1. amorphous Zr0.76La0.24O0.357N1.015: ML-r2SCAN+rVV10 (remark: a learned potential made the glass) density 5.70 g/cm³
2. amorphous Zr0.6Al0.19Ge0.16La0.05O0.979N0.6: ML-r2SCAN+rVV10 (remark: a learned potential made the glass) density 5.14 g/cm³
3. amorphous As8Sb21Se71: ML-r2SCAN+rVV10 (remark: a learned potential made the glass) density 4.85 g/cm³
4. amorphous La67Si18Ta15 oxide: ML-r2SCAN+rVV10 (remark: a learned potential made the glass) density 6.11 g/cm³
5. amorphous Sn4Ge15Se81: ML-r2SCAN+rVV10 (remark: a learned potential made the glass) density 4.29 g/cm³
6. amorphous As25Sb22Se53: ML-r2SCAN+rVV10 (remark: a learned potential made the glass) density 4.89 g/cm³
7. amorphous In79Sn9Zn9Si3 oxide: ML-r2SCAN+rVV10 (remark: a learned potential made the glass) density 6.67 g/cm³
8. amorphous Ga19Sb8Te63Se10: ML-r2SCAN+rVV10 (remark: a learned potential made the glass) density 5.48 g/cm³
9. amorphous 27.5Al2O3·55.1SiO2·17.4Na2O: ML-r2SCAN+rVV10 (remark: a learned potential made the glass) density 2.47 g/cm³
10. amorphous 79.5HfO2·20.5Ga2O3: ML-r2SCAN+rVV10 (remark: a learned potential made the glass) density 8.21 g/cm³
11. amorphous Si80N20 (at.%): ML-r²SCAN (remark: a learned potential made the glass) density 3.37 g/cm³
12. amorphous Ti0.43Nb0.32Si0.25O1.851N0.206: ML-r2SCAN+rVV10 (remark: a learned potential made the glass) density 3.81 g/cm³
13. amorphous Si0.76Ba0.16B0.08O0.996N0.536: ML-r2SCAN+rVV10 (remark: a learned potential made the glass) density 3.13 g/cm³
14. amorphous As28Se72: ML-r2SCAN+rVV10 (remark: a learned potential made the glass) density 4.35 g/cm³
15. amorphous As19Se77S4: ML-r2SCAN+rVV10 (remark: a learned potential made the glass) density 4.21 g/cm³
16. amorphous Sn16Se64Te20: ML-r2SCAN+rVV10 (remark: a learned potential made the glass) density 4.86 g/cm³
17. amorphous Sb24W11Te65: ML-r2SCAN+rVV10 (remark: a learned potential made the glass) density 6.10 g/cm³
18. amorphous Si17Sb15Te8Se60: ML-r2SCAN+rVV10 (remark: a learned potential made the glass) density 4.25 g/cm³
19. amorphous 33.3In2O3·29.3SnO2·24ZnO·13.3HfO2: ML-r2SCAN+rVV10 (remark: a learned potential made the glass) density 6.95 g/cm³
20. amorphous P44W42Fe14: ML-r²SCAN (remark: a learned potential made the glass) density 11.50 g/cm³
21. amorphous Ti72Lu28 oxide: ML-r2SCAN+rVV10 (remark: a learned potential made the glass) density 5.55 g/cm³
22. amorphous Hf0.72Ta0.28O1.07N0.713: ML-r2SCAN+rVV10 (remark: a learned potential made the glass) density 9.80 g/cm³
23. amorphous Ge9Se35S56: ML-r2SCAN+rVV10 (remark: a learned potential made the glass) density 2.99 g/cm³
24. amorphous N37Zn30Ge30Sn3 oxide: ML-r2SCAN+rVV10 (remark: a learned potential made the glass) density 4.36 g/cm³
25. amorphous 54ZrO2·27La2O3·19Al2O3: ML-r2SCAN+rVV10 (remark: a learned potential made the glass) density 5.32 g/cm³
26. amorphous Si44S34Hf22 oxide: ML-r2SCAN+rVV10 (remark: a learned potential made the glass) density 3.64 g/cm³
27. amorphous 37In2O3·46.6CaO·16.4SnO2: ML-r2SCAN+rVV10 (remark: a learned potential made the glass) density 5.62 g/cm³
28. amorphous Si0.62Mg0.17Ba0.11Al0.1O0.357N0.875: ML-r2SCAN+rVV10 (remark: a learned potential made the glass) density 3.36 g/cm³
29. amorphous 86ZrO2·14SiO2: ML-r2SCAN+rVV10 (remark: a learned potential made the glass) density 5.09 g/cm³
30. a-Si0.9Mg0.1O1.14N0.51: ML-r2SCAN+rVV10 (remark: a learned potential made the glass) density 2.61 g/cm³
31. amorphous Si0.95Zr0.05O0.938N0.708: ML-r2SCAN+rVV10 (remark: a learned potential made the glass) density 2.81 g/cm³
32. amorphous Si0.82Ca0.18O1.635N0.123: ML-r2SCAN+rVV10 (remark: a learned potential made the glass) density 2.49 g/cm³